Estimates, from a fitted model

For each compound: ML-estimated atomic volume [Å³]; ML-estimated highest Raman-active frequency [cm-1]; ML-estimated enthalpy of formation [eV/atom]; ML-estimated room-temperature thermal conductivity [W/(m K)]; ML-estimated Young modulus [GPa]
Ag2WO2F4 | 14.25 955 -1.9 0.56 22
Mg2Cd12P7 | 22.3 295 -0.24 1.45 65
VFeH2S5 | 17.53 1406 -0.55 2.15 35
TiGdC | 17.50 526 -0.58 12.2 140
Sb6CuBr10 | 32.5 225 -0.53 0.54 20
TbNaMo2O8 | 13.70 907 -2.5 2.74 80
Ba3Eu2Zr2Ru6S18 | 20.6 404 -1.3 1.03 90
TePLaO5 | 14.82 1009 -2.6 2.30 90
LaNb2AgS7 (I41/acd, tetragonal) | 21.4 427 -1.3 0.90 73
KBe2BS3Cl2 (R-3c, rhombohedral) | 21.4 1025 -1.4 2.23 37
Tl2Cu3O6 | 12.12 602 -0.77 3.45 90
Er7Al3Cr6C12 | 12.79 820 -0.49 6.8 220
CeH2Ge2 | 15.58 1109 -0.51 5.2 110
V0.99Ni0.01 | 13.78 258 -0.05 39.5 100
Sr1.5Ca0.5MnO2Cu1.5Se2 | 17.19 490 -1.9 1.58 90
Mo(SCl)2 | 24.5 557 -0.76 2.13 23
ScSiY | 22.6 305 -0.80 6.8 130
C4H6Br2N2OCu | 12.54 3490 -0.24 1.77 19
SrEu2Ti3O10 | 12.11 780 -3.5 2.16 240
Ba2Bi2S3O2 | 24.6 569 -1.7 0.95 59
Ca3Sb3ClO10 (Pca21, orthorhombic) | 13.96 809 -2.4 2.20 130
LiRbBeF4 | 14.26 850 -3.4 1.50 35
Sr5ScBe3F19 | 13.09 714 -4.1 2.23 74
B2Na5O13V3 | 12.79 1243 -2.4 2.34 64